Approximate values from a learned model for materials that may not exist

ML-r²SCAN with HSE06 band edges run on Ba3OTe2 (Pnma), N on O's site (remark: further charges may be stable) finished: (1-/0) charge transition level above the VBM = 1.57 eV
ML-r2SCAN run on orthorhombic cupric selenide(001) surface finished: *CH3 adsorption energy ΔE from r2SCAN = 0.81 eV
ML-r2SCAN run on LiCd5TcF12 (#5) finished: me* = 0.61 m₀
ML-r²SCAN with HSE06 band edges run on ScRe2 on GaN(10-10) (remark: this method failed a lab check) finished: Schottky barrier Φn = 0.91 eV